compound & symmetry & system & functional & remark & result \\
\hline
Na3 Sc1 Se6 Y2 & #12 & - & ML-r2SCAN & - & bulk modulus 43 GPa \\
Cu1 Hf1 Rh4 Zn2 & #123 & - & ML-r2SCAN & - & bulk modulus 202 GPa \\
Im-3m Li(100) on C2/c LuNbO4(110) & - & - & ML-r²SCAN+rVV10 & this method failed a lab check & interface separation energy 1.3 J/m² \\
Cu5 Hg2 S7 & #5 & Cu and Hg on each other's sites, charge: 0 & ML-r2SCAN & - & E$_f$ (close antisite pair) 0.1 eV \\
Pbcm PbO(100) on Pm-3m SrZrO3(100) & - & - & ML-r²SCAN+rVV10 with HSE06 band edges & - & barrier height for holes going from PbO to SrZrO$_3$ 0.3 eV \\
Mn1 O4 Pu1 & #82 & - & ML-r²SCAN+U and r²SCAN+U+rVV10 & - & clamped-ion dielectric permittivity ε(∞) 7.3 \\
Bi1 K1 O4 Sr1 & #5 & - & ML-HSE06 & - & predicted energy band gap 2.9 eV \\
Pu6Zr2TeSe3 & C2 & - & ML-r2SCAN & - & predicted energy band gap 0.0 eV \\
Cu1 Si1 Zr2 & #119 & - & an ML model of the bands' velocities (r²SCAN, with PBEsol's spin-orbit correction) & - & intraband plasma energy at the r2SCAN level 3.2 eV \\
Na4Ba2SrAs4 & Immm & - & ML-r²SCAN+rVV10 & - & modulus of rigidity (G) 25 GPa \\
RbNdSe$_2$(0001)/CuInS$_2$(101) heterojunction & - & - & ML-r²SCAN+rVV10 with HSE06 band edges & 4f levels left out & barrier height for holes going from RbNdSe$_2$ to CuInS$_2$ 1.1 eV \\
Ge1 Hf2 Si1 Sn2 & #31 & - & ML-r2SCAN & - & formation energy from the elements -0.4 eV/atom \\
Ge1 Mn2 Pt1 & #123 & - & ML-r2SCAN & - & plasma energy ħω_p 3.6 eV \\
F-43m GaP(110) on I41/a SrZnF4(101) & - & - & ML-r²SCAN+rVV10 & this method failed a lab check & interface separation energy 0.9 J/m² \\
La$_2$Sn$_5$/AlP(110) interface & - & - & ML-r2SCAN & - & specific interfacial energy 0.5 J/m² \\
Cu1 Te1 & #194 & (10$\bar{1}$3)-oriented surface & an ML model of the study of adsorption in HSE06 (starting from r²SCAN+rVV10's structures) & - & E$_{ads}$ of CO (HSE06) -0.4 eV \\